the β-Al$_{1.25}$In$_{0.25}$Ga$_{0.5}$O$_3$/β-Al$_{1.25}$In$_{0.5}$Ga$_{0.25}$O$_3$ heterojunction, coherently strained to (010)-oriented β-Ga$_2$O$_3$ was studied in an ML model of a dielectric-dependent hybrid + spin-orbit coupling (remark: this method failed a lab check), where its band offset VBM(β-Al$_{1.25}$In$_{0.25}$Ga$_{0.5}$O$_3$) − VBM(β-Al$_{1.25}$In$_{0.5}$Ga$_{0.25}$O$_3$) equals 0.01 eV. Within an ML model of a dielectric-dependent hybrid + spin-orbit coupling, the β-Al$_x$In$_{1-x}$GaO$_3$ (x = 0.5)/β-(Al$_x$In$_{1-x}$)$_2$O$_3$ (x = 0.75) heterojunction, coherently strained to (010)-oriented β-In$_{0.25}$Ga$_{1.75}$O$_3$ (remark: this method failed a lab check) is found to have a band offset VBM(β-Al$_{0.5}$In$_{0.5}$GaO$_3$) − VBM(β-Al$_{1.5}$In$_{0.5}$O$_3$) of 0.41 eV.